# Predictions of a model fitted to DFT for real and hypothetical materials (not first-principles results)

We ran ML-r²SCAN+rVV10 with HSE06 band edges on the tetragonal MgF2(110)/hexagonal MoSe2(0001) heterojunction and found that its Ev(MgF2) - Ev(MoSe2) is -6.06 eV.

We ran ML-r²SCAN+rVV10 with HSE06 band edges on the rhombohedral Ca2PI(0001)/orthorhombic FeSi2(010) heterojunction and found that its Ev(Ca2PI) - Ev(FeSi2) is -0.51 eV.

We ran ML-r²SCAN+rVV10 with HSE06 band edges on the α-Bi2Ti4O11(100)/rhombohedral La4Ti3O12(10-14) heterojunction and found that its Ev(Bi2Ti4O11) - Ev(La4Ti3O12) is -0.07 eV.

We ran ML-r²SCAN+rVV10 with HSE06 band edges on C2/c CaAl4O7(110) on Im-3 IrP3(100) and found that its Ev(CaAl4O7) - Ev(IrP3) is -3.95 eV.

We ran ML-r²SCAN+rVV10 with HSE06 band edges on the tetragonal SmSF(001)/trigonal AgScSe2(10-12) heterojunction (remark: 4f levels left out) and found that its Ev(SmSF) - Ev(AgScSe2) is -1.68 eV.

We ran ML-r²SCAN+rVV10 with HSE06 band edges on the cubic AlP(111)A/anticotunnite Cs2S(001) heterojunction and found that its Ev(AlP) - Ev(Cs2S) is 0.24 eV.

When Cm B4C(010) on P42/mnm TiO2(110) is calculated with ML-r²SCAN+rVV10 with HSE06 band edges, the Ev(B4C) - Ev(TiO2) is 1.65 eV.

When the orthorhombic Ca3SiO(100)/monoclinic Cu2GeS3(010) heterojunction is calculated with ML-r²SCAN+rVV10 with HSE06 band edges, the Ev(Ca3SiO) - Ev(Cu2GeS3) is 0.71 eV.